Estimates for ideal, clean interfaces

cubic Co2MnGa (111) covered by tetragonal Ti2N (111); ML-predicted r²SCAN+rVV10; work of separation: 4.44 J m⁻²
chalcopyrite AgAlTe2 (101) covered by cubic ScPt (110); ML-predicted r²SCAN+rVV10 (remark: this method failed a lab check: work of separation); work of separation: 1.37 J m⁻²
PbFCl-type BaHCl (101) covered by zinc-blende ZnTe (100); ML-predicted r²SCAN+rVV10; work of separation: 0.59 J m⁻²
I4/mmm Ba2ZnN2(101) on I41/a SrWO4(101); ML-predicted r²SCAN+rVV10; work of separation: 0.82 J m⁻²
c-BN (110) covered by cubic ScPtSb (110); ML-predicted r²SCAN+rVV10; work of separation: 1.15 J m⁻²
Ag (111) on N-ended Ti3AlN (001); ML-predicted r²SCAN+rVV10 (remark: this method has passed no lab check, and failed one on pairs that react); work of separation: 1.96 J m⁻²
cubic BaSnO3 (100) covered by hexagonal PtSb (10-10); ML-predicted r²SCAN+rVV10 (remark: this method failed a lab check: work of separation); work of separation: 0.78 J m⁻²
rhombohedral ScCl3 (0001) covered by orthorhombic CuTe (001); ML-predicted r²SCAN+rVV10 (remark: this method failed a lab check: work of separation); work of separation: 0.2 J m⁻²
rhombohedral Bi2Te2S (0001) covered by orthorhombic FeAl6 (001); ML-predicted r²SCAN+rVV10 (remark: this method failed a lab check: work of separation); work of separation: 0.66 J m⁻²
tetragonal ZnGeP2 (110) covered by tetragonal CuInS2 (110); ML-predicted r²SCAN+rVV10; work of separation: 1.68 J m⁻²
cubic BAs (110) covered by rhombohedral Sr2NBr (10-14); ML-predicted r²SCAN+rVV10; work of separation: 0.53 J m⁻²
rock-salt KH (100) covered by hexagonal Ru2B3 (10-12); ML-predicted r²SCAN+rVV10 (remark: this method failed a lab check: work of separation); work of separation: 1.25 J m⁻²
bcc Ra (110) covered by Chevrel-phase Mo3Te4 (10-11); ML-predicted r²SCAN+rVV10; work of separation: 1.39 J m⁻²
rutile RuO2 (110) covered by tetragonal Y2BiO2 (001); ML-predicted r²SCAN+rVV10; work of separation: 3.37 J m⁻²
Ni (001) on HfN (001); ML-predicted r²SCAN+rVV10 (remark: this method has passed no lab check, and failed one on pairs that react); work of separation: 3.75 J m⁻²
hexagonal Hf5Ge3 (0001) covered by trigonal HfTe2 (0001); ML-predicted r²SCAN+rVV10; work of separation: 1.5 J m⁻²